Machine-learning estimates, not calculations

With ML-HSE, we obtain for B incorporated on the C sublattice paired with the Fe interstitial in 4H-silicon carbide [P6$_3$mc] a pair binding energy (neutral pair from neutral constituents, energy cost of separating the pair) of 2.6 eV.
Calculations on N on O's site next to N on O's site in monoclinic HfO2 [P21/c] with surrogate HSE yield a pair binding energy (neutral pair from neutral constituents, energy cost of separating the pair) of 1.63 eV.